Machine-learning estimates, not calculations

[ML-estimated HSE] ordered Hf0.5Zr0.5O2 (space group Pc, monoclinic), substitutional P impurity at the Zr site adjacent to a substitutional Y impurity at the Zr site (P_Zr–Y_Zr), ordered arrangement of the alloy atoms (remark: shallow levels aren't counted): (2-/0) transition level below the conduction band = 1.08 eV